Q: What does ML-r2SCAN+rVV10 give for Ag2GaAlO4 (P-3m1)?
A: The effective mass of electrons is 0.45 m_e.

Task: estimate the ML-r2SCAN result for Mn4In3Ga3Cu2Se6S6 (P-1).
Answer: effective mass of electrons 0.33 m_e

Task: estimate the ML-r2SCAN+rVV10 result for C26H20Y2Br2N4O4 (P-1).
Answer: effective mass of electrons 6.3 m_e

Q: What does ML-r2SCAN+rVV10 give for C19H17NO2 (P-1)?
A: The effective mass of electrons is 7.2 m_e.

Task: estimate the ML-r2SCAN result for NaSiON (P1).
Answer: effective mass of electrons 0.45 m_e

Task: estimate the ML-r2SCAN result for Sn2Al2Zr2S9 (P1).
Answer: effective mass of electrons 1.39 m_e

Task: estimate the ML-r2SCAN result for Sr2AmNbO6 (P2_1/c).
Answer: effective mass of electrons 4.4 m_e

Task: estimate the ML-r2SCAN+U result for HfV2O7 (R-3).
Answer: effective mass of electrons 1.31 m_e

Q: What does ML-r2SCAN give for Bi4CdO8 (P-1)?
A: The effective mass of electrons is 1.21 m_e.

Task: estimate the ML-r2SCAN+U+rVV10 result for Rb5Mn3VBr13 (I4/mmm).
Answer: effective mass of electrons 4.4 m_e

Task: estimate the ML-HSE06 with spin-orbit coupling where it matters, over all directions result for MnCuGeSO8 (P21).
Answer: effective mass of electrons 3.1 m_e

Q: What does ML-r2SCAN+U give for Ba2MoF8 (C2/m)?
A: The effective mass of electrons is 19.7 m_e.

Task: estimate the ML-HSE06 with spin-orbit coupling where it matters, over all directions result for Sr2GeO3 (P2_1/c).
Answer: effective mass of electrons 0.96 m_e

Task: estimate the ML-r2SCAN+U result for InGa31O48 (R3).
Answer: effective mass of electrons 0.264 m_e

Q: What does ML-r2SCAN+rVV10 give for C15H17N3O2S (P-1)?
A: The effective mass of electrons is 6.9 m_e.

Task: estimate the ML-r2SCAN+U result for MgMn2Fe2(PS4)4 (P1).
Answer: effective mass of electrons 6.6 m_e

Task: estimate the ML-r2SCAN result for Cs5ReO6 (C2/m).
Answer: effective mass of electrons 1.07 m_e

Task: estimate the ML-r2SCAN result for Na3LiPa4N8 (P-1).
Answer: effective mass of electrons 5.3 m_e

Q: What does ML-r2SCAN give for AgF2 (Pbca)?
A: The effective mass of electrons is 2.72 m_e.

Q: What does ML-r2SCAN give for Tl2PCl3F2 (R-3)?
A: The effective mass of electrons is 0.85 m_e.

Task: estimate the ML-r2SCAN+rVV10 result for Sn5H14C6IN5 (R3).
Answer: effective mass of electrons 1.42 m_e

Q: What does ML-r2SCAN give for RaLi12TiAl2O15 (R-3m)?
A: The effective mass of electrons is 5.3 m_e.

Q: What does ML-r2SCAN give for PdSc7W12O48 (P1)?
A: The effective mass of electrons is 11.1 m_e.

Q: What does ML-r2SCAN give for Na4LiBrCl4 (P4/nmm)?
A: The effective mass of electrons is 0.42 m_e.